Estimated by a model fitted to DFT

At the ML-predicted r2SCAN+rVV10 level, I4/mmm WSi₂(101)/P1̄ In₄Sn₃O₁₂(001) (remark: this method failed a lab check: work of separation) shows an ideal work of separation of 2.76 J/m².

At the ML-predicted r2SCAN+rVV10 level, Immm CsS(101)/I4̄2d SiO₂(100) shows an ideal work of separation of 0.77 J/m².

At the ML-predicted r2SCAN+rVV10 level, Pnma Cr₃C₂(001)/P2₁2₁2₁ BaGeO₃(001) (remark: this method failed a lab check: work of separation) shows an ideal work of separation of 1.26 J/m².

At the ML-predicted r2SCAN+rVV10 level, La(001) on TaN(10−11) (ε-TaN structure) (remark: this method has passed no lab check, and failed one on pairs that react) shows an ideal work of separation of 2.74 J/m².

According to ML-predicted r2SCAN+rVV10, Immm RbO(001)/I4̄2d CuGaSe₂(101) has an ideal work of separation of 0.41 J/m².

At the ML-predicted r2SCAN+rVV10 level, P4/mmm NbIr(110)/R3̄m NaN₃(112̄0) (remark: this method failed a lab check: work of separation) shows an ideal work of separation of 1.34 J/m².

According to ML-predicted r2SCAN+rVV10, Pm3̄m TmMg(110)/Cmce Ga(111) has an ideal work of separation of 2.48 J/m².

According to ML-predicted r2SCAN+rVV10, P1̄ HfZrO₄(001) [baddeleyite (001)]/P4/mbm RbAlF₄(001) has an ideal work of separation of 0.21 J/m².

At the ML-predicted r2SCAN+rVV10 level, P6₃mc CdSe(101̄0)/C2/c Y₂GeO₅(101̄) shows an ideal work of separation of 0.68 J/m².

According to ML-predicted r2SCAN+rVV10, Cmcm CaTi2O4(001) on P63/mmc PdTe(10-10) has an ideal work of separation of 1.9 J/m².

At the ML-predicted r2SCAN+rVV10 level, I4/mcm CuAl₂(101)/P6₃/mmc Cd(0001) shows an ideal work of separation of 1.36 J/m².

At the ML-predicted r2SCAN+rVV10 level, a film of In(101) on V₂C(111) (remark: this method has passed no lab check, and failed one on pairs that react) shows an ideal work of separation of 2.46 J/m².

According to ML-predicted r2SCAN+rVV10, Fm3̄m Al(111)/I4/mcm W₂B(101) has an ideal work of separation of 3.99 J/m².

At the ML-predicted r2SCAN+rVV10 level, Fm3̄m ZrC(100)/P4/nmm TmOI(001) (remark: this method failed a lab check: work of separation) shows an ideal work of separation of 0.4 J/m².

According to ML-predicted r2SCAN+rVV10, Im3̄m Li(110)/Cmcm Hf₃AlN(021) has an ideal work of separation of 1.98 J/m².

At the ML-predicted r2SCAN+rVV10 level, Pm3̄m ErMg(100)/P4̄m2 Si₃Ge(110) [diamond structure (100)] (remark: this method failed a lab check: work of separation) shows an ideal work of separation of 3.46 J/m².

According to ML-predicted r2SCAN+rVV10, I4/mcm Ni₂B(211)/Immm K₂PtS₂(001) (remark: this method failed a lab check: work of separation) has an ideal work of separation of 0.66 J/m².

At the ML-predicted r2SCAN+rVV10 level, Cmcm ZrGe₂(010)/P2₁2₁2 Pd₇Se₄(010) shows an ideal work of separation of 2.74 J/m².

According to ML-predicted r2SCAN+rVV10, Pm3̄m TmTl(100)/P6₃/mmc Sr(101̄1) has an ideal work of separation of 1.72 J/m².

According to ML-predicted r2SCAN+rVV10, Pm3̄m NiAl(110)/Fddd Ag₂SeO₄(001) (remark: this method failed a lab check: work of separation) has an ideal work of separation of 2.19 J/m².

According to ML-predicted r2SCAN+rVV10, Pnma MoO₃(100)/Fm3̄m MnSe(100) has an ideal work of separation of 0.81 J/m².

According to ML-predicted r2SCAN+rVV10, Im3̄m Ta(111)/P4mm BaTiO₃(110) (remark: this method failed a lab check: work of separation) has an ideal work of separation of 2.32 J/m².

At the ML-predicted r2SCAN+rVV10 level, P4₂/nmc Nb₄O₅(201)/P3̄m1 La₂O₃(0001) (remark: this method failed a lab check: work of separation) shows an ideal work of separation of 1.54 J/m².

At the ML-predicted r2SCAN+rVV10 level, Pm3̄m Ti₃InN(100)/R3̄m CuCrO₂(011̄2) (remark: this method failed a lab check: work of separation) shows an ideal work of separation of 2.67 J/m².